These calculated values have been blurred a little, so none is exact

Calculations on a C atom occupying an O lattice site adjacent to a native Ga interstitial in beta-Ga$_2$O$_3$ with approximate HSE (remark: C_O–Ga_i(+7) may not be converged; C_O–Ga_i(+6) may not be converged) yield a transition level ε(7+/6+) measured from the VBM of 1.58 eV.
Calculations on a Ge atom occupying a Zr lattice site adjacent to a Sr atom occupying a Zr lattice site in m-ZrO$_2$ with approximate HSE (remark: the host may rearrange around Ge_Zr–Sr_Zr(0); the host may rearrange around Sr_Zr(0)) yield an E$_b$ (energy released on pairing) for (Ge$_{Zr}$-Sr$_{Zr}$)$^{0}$ formed from Ge$_{Zr}^{0}$ + Sr$_{Zr}^{0}$ of 1.73 eV.
Calculations on a Be atom occupying a Si lattice site adjacent to a Ge atom occupying a Si lattice site in 4H-SiC with approximate HSE yield an E$_b$ (energy released on pairing) for (Be$_{Si}$-Ge$_{Si}$)$^{2-}$ formed from Be$_{Si}^{2-}$ + Ge$_{Si}^{0}$ of -0.03 eV.
Calculations on an O atom occupying a P lattice site adjacent to a Ga vacancy defect in zinc-blende GaP [F$\bar{4}$3m] with approximate HSE yield a transition level ε(-/2-) measured from the VBM of 0.75 eV.
With approximate r²SCAN, we obtain for C migration by the interstitial mechanism in Rh [Fm-3m] (fcc) a 3D migration energy barrier E$_m$ of 2.02 eV.
With approximate HSE, we obtain for a vacancy of Ti next to interstitial H in anatase TiO2 [I41/amd] (remark: the host may rearrange around v_Ti–H_i(+1)) a transition level ε(+/3-) measured from the VBM of 1.31 eV.
Calculations on vanadium diffusing interstitially in hexagonal La$_2$O$_3$ [P$\bar{3}$m1] (+2 charge state, unpaired electrons: 3) with approximate HSE (remark: The lowest form's or the saddle's largest moves, in the smaller cell and then in HSE06, add up to over 0.8 Å, so HSE06's value is less sure) yield an energy barrier for migration within the (0 0 1) plane of 1.74 eV.
With approximate HSE, we obtain for a Zr atom occupying a Si lattice site adjacent to a Si vacancy defect in alpha-quartz SiO$_2$ (remark: Zr_Si–v_Si(-2) can rearrange into a lower defect; Zr_Si–v_Si(-2) may not be converged; Zr_Si–v_Si can rearrange into a lower defect; the host may rearrange around v_Si(-2)) an E$_b$ (energy released on pairing) for (Zr$_{Si}$-Vac$_{Si}$)$^{2-}$ formed from Zr$_{Si}^{0}$ + Vac$_{Si}^{2-}$ of 2.58 eV.